{"compound": "Rb3Al2(PO4)3", "space_group": "Pna21", "method": "ML-r2SCAN", "heat of formation [eV/atom]": -2.74}
{"compound": "Fe₃Se₂", "space_group": "R32", "system": "neutral point defect V_Se, in the selenium-rich limit", "method": "ML-r2SCAN", "E_f [eV]": 2.77}
{"compound": "Y4NiO8", "space_group": "Cmmm", "method": "ML-r2SCAN+U", "hole effective mass [mₑ]": 2.18}
{"compound": "lanthanum(III) oxide", "space_group": "I4₁/amd", "method": "ML-G0W0 with spin-orbit coupling", "predicted E_gap [eV]": 5.28}
{"compound": "WCaSrBaO₆", "space_group": "P-1", "method": "ML-r2SCANh", "remark": "without LO-TO splitting", "maximum zone-center phonon frequency (no LO-TO splitting) [cm^-1]": 834}
{"compound": "I41/amd ScVO4(101) on Immm Ti3B4(001)", "method": "ML-r2SCAN+rVV10", "remark": "this method failed a lab check", "work per unit area to separate the interface into two free surfaces [J m⁻²]": 2.35}
{"compound": "CsCuNi10Sb4", "space_group": "C2/m", "method": "ML-r2SCAN", "bulk modulus B_0 [GPa]": 66}
{"compound": "interface of Ga₀.₃₇₅In₀.₆₂₅P with Ge₀.₁₂₅Si₀.₈₇₅ grown on Ge(110)", "method": "ML-HSE06 with spin–orbit coupling", "remark": "this method failed a lab check", "CBM of Si₀.₈₇₅Ge₀.₁₂₅ relative to In₀.₆₂₅Ga₀.₃₇₅P [eV]": -0.39}
{"compound": "Fe2NiC2", "space_group": "Cmc21", "method": "ML-r2SCAN+U", "remark": "without LO-TO splitting", "maximum zone-center phonon frequency (no LO-TO splitting) [cm^-1]": 771}
{"compound": "LiCoO2", "space_group": "Fd-3m", "method": "ML-r2SCAN", "predicted E_gap [eV]": 1.91}
{"compound": "VTa₂O₇", "space_group": "C2", "system": "(10-2) facet, from the bulk band edges", "method": "ML-r2SCAN+U", "ionization potential [eV]": 6.57}
{"compound": "Al₉B₃Te₃As₄S₉", "space_group": "P-1", "system": "temperature: 300", "method": "ML-r2SCAN+rVV10", "r2SCAN-BTE orientationally averaged lattice thermal conductivity at room temperature in the isotopically pure limit [W/m-K]": 8.2}